Surrogate-model predictions

compound, space group, case, theory, result
wurtzite GaN, P63mc, single As atom replacing N and Na at a site normally held by Ga side by side, ML-predicted HSE06, neutral binding energy 1.5 eV
α-Al2O3, -, one Be atom in an interstitial position immediately neighbouring La at a site normally held by Al, surrogate HSE06, "energy lowering upon pairing, La_Al(0) + Be_i(+2) → La_Al–Be_i(+2) 0.36 eV"